1. fcc Cu (111) deposited on CaGa2O4 (010) [Cccm]: ML-r2SCAN+rVV10 with HSE06 band edges (remark: this method failed a lab check) electron injection barrier 1.53 eV
2. face-centered cubic Pd (111) deposited on ZnB9N (0001) [R-3m]: ML-r2SCAN+rVV10 with HSE06 band edges (remark: this method failed a lab check) electron injection barrier 1.06 eV
3. hexagonal Re (0001) deposited on cubic ScAuSn (100): ML-r2SCAN+rVV10 with HSE06 band edges (remark: this method failed a lab check) electron injection barrier 0.34 eV
4. I4/mmm Gd2BiO2(101) on R-3m Sb2Te2Se(0001): ML-r2SCAN+rVV10 with HSE06 band edges (remark: this method failed a lab check; 4f levels left out) electron injection barrier -0.34 eV
5. hexagonal Ti2AlC (0001) deposited on orthorhombic BaSiN2 (010): ML-r2SCAN+rVV10 with HSE06 band edges (remark: this method failed a lab check) electron injection barrier 3.66 eV
6. 3C-Ag (100) deposited on rhombohedral NaYS2 (10-11): ML-r2SCAN+rVV10 with HSE06 band edges (remark: this method failed a lab check) electron injection barrier 0.75 eV
7. cubic LiZn (100) deposited on wurtzite-stannite Cu2MgSiS4 (110): ML-r2SCAN+rVV10 with HSE06 band edges (remark: this method failed a lab check) electron injection barrier 1.16 eV
8. cubic YPt3 (100) deposited on monoclinic BiScO3 (010): ML-r2SCAN+rVV10 with HSE06 band edges (remark: this method failed a lab check) electron injection barrier 0.89 eV
9. Pnma Ni2Si(101) on Fd-3m CoCr2O4(110): ML-r2SCAN+rVV10 with HSE06 band edges (remark: this method failed a lab check) electron injection barrier 1.92 eV
10. cubic TiRu (110) deposited on tetragonal AlGaAs2 (100) [zincblende (110)]: ML-r2SCAN+rVV10 with HSE06 band edges (remark: this method failed a lab check) electron injection barrier 0.64 eV
11. Fm-3m Ir(110) on P42/ncm AuBr(001): ML-r2SCAN+rVV10 with HSE06 band edges (remark: this method failed a lab check) electron injection barrier 1.75 eV
12. hexagonal Pt2B (0001) deposited on hexagonal AlN (11-20): ML-r2SCAN+rVV10 with HSE06 band edges (remark: this method failed a lab check) electron injection barrier 3.18 eV
13. cubic Pd3Sn (100) deposited on cubic ZnS (110): ML-r2SCAN+rVV10 with HSE06 band edges (remark: this method failed a lab check) electron injection barrier 1.59 eV
14. P213 RhSi(100) on C2/m CuNbO3(021): ML-r2SCAN+rVV10 with HSE06 band edges (remark: this method failed a lab check) electron injection barrier 0.52 eV
15. P6/mmm VB2(10-11) on P41212 SiO2(101): ML-r2SCAN+rVV10 with HSE06 band edges (remark: this method failed a lab check) electron injection barrier 3.09 eV
16. P21/m TaS3(10-1) on F-43m GaP(111)B: ML-r2SCAN+rVV10 with HSE06 band edges (remark: this method failed a lab check) electron injection barrier 1.88 eV
17. L12 ScRh3 (111) deposited on tetragonal AgAlS2 (101): ML-r2SCAN+rVV10 with HSE06 band edges (remark: this method failed a lab check) electron injection barrier 1.35 eV
18. orthorhombic WTe2 (001) deposited on monoclinic CaGa4O7 (100): ML-r2SCAN+rVV10 with HSE06 band edges (remark: this method failed a lab check) electron injection barrier 2.16 eV
19. hexagonal V2AlC (0001) deposited on B1 CdO (100): ML-r2SCAN+rVV10 with HSE06 band edges (remark: this method failed a lab check) electron injection barrier -1.07 eV
20. I41md NbP(001) on F-43m AlP(100): ML-r2SCAN+rVV10 with HSE06 band edges (remark: this method failed a lab check) electron injection barrier 1.00 eV
21. hexagonal Ta4AlC3 (0001) deposited on cubic CeO2 (110): ML-r2SCAN+rVV10 with HSE06 band edges (remark: this method failed a lab check) electron injection barrier 0.69 eV
22. orthorhombic YSi (010) deposited on hexagonal AlN (10-10): ML-r2SCAN+rVV10 with HSE06 band edges (remark: this method failed a lab check) electron injection barrier 2.32 eV
23. cubic Ca (110) deposited on cubic GaP (110), fit 2: ML-r2SCAN+rVV10 with HSE06 band edges (remark: this method failed a lab check) electron injection barrier 1.06 eV
24. hexagonal Hf (0001) deposited on cubic CaSe (100): ML-r2SCAN+rVV10 with HSE06 band edges (remark: this method failed a lab check) electron injection barrier 0.22 eV